Si(111) with an YIn₃ overlayer, with interfacial Ge was studied in ML-r2SCAN, where its interfacial energy γ equals 0.53 J/m². Within ML-r²SCAN+U+rVV10, NaAg2CrCl6 (R3) is found to have a m_h* of 4.2 m0. Within ML-r²SCAN with hybrid band edges, the a-La₀.₆B₀.₄O₁.₅/Si heterojunction (remark: a learned potential made the glass; this method failed a lab check) is found to have an electron tunneling barrier of 2.36 eV. Bi1 Ge2 Sb3 Te8 (No. 6) was studied in ML-r²SCAN+rVV10, where its estimated VBM–CBM gap equals 0.34 eV. Within ML-r²SCAN+rVV10, Ca5 Ge2 Ru1 (No. 55) is found to have an enthalpy of formation of -0.44 eV/atom. F6 Na1 V1 (No. 4) was studied in ML-r²SCAN+U+rVV10, where its shear modulus G equals 9.9 GPa. 1L WSSe (S side down)/Cu(111) was studied in ML-r²SCAN+rVV10 with HSE06 band edges (remark: this method failed a lab check), where its n-type SBH equals 0.43 eV. Within ML-r²SCAN+rVV10 with HSE06 band edges, an Au(001) coating on NaF(001) is found to have an n-type SBH of 4.86 eV. Within ML-r²SCAN with HSE06 band edges, lithium substituting for magnesium in Ba1 F4 Mg1 (No. 36) (in the growth that favours it most) (remark: further charges may be stable) is found to have an energy of defect formation with the Fermi level at the gap centre of -1.52 eV. Pm-3m RuAl(110) on P63/mmc InGaO3(0001) was studied in ML-r²SCAN+rVV10 with HSE06 band edges (remark: this method failed a lab check), where its n-type SBH equals -0.01 eV. cubic NbN(100) deposited on CaAgAs(101̄0) was studied in ML-r²SCAN+rVV10 with HSE06 band edges (remark: this method failed a lab check), where its n-type SBH equals 0.11 eV. Cr1 O3 Sr1 (No. 123) was studied in ML-r2SCAN, where its B_0 equals 189 GPa. β-Ga₂O₃(100) with a Ni₅Ga₃ overlayer was studied in ML-r2SCAN, where its interfacial energy γ equals 1.68 J/m². Li1 O4 Os1 Ru2 (No. 1) was studied in ML-r2SCAN, where its B_0 equals 177 GPa. crystalline Nb₃HfC₄ on an a-Al₂O₃ substrate was studied in ML-r2SCAN (remark: a learned potential made the glass), where its unrelaxed interfacial separation energy per unit area equals 1.28 J/m². Cs2 Pb2 Pt1 Sn2 Te9 (No. 2) was studied in ML-r²SCAN+rVV10, where its estimated VBM–CBM gap equals 0.63 eV.